Neural-network predictions for possibly hypothetical materials (not simulated directly)

With ML-r2SCAN+rVV10 and r2SCAN, we obtain for monoclinic MgCdHg$_{2}$S$_{4}$ (space group Pm, no. 6) a largest shear piezoelectric strain coefficient of 24.5 pC/N.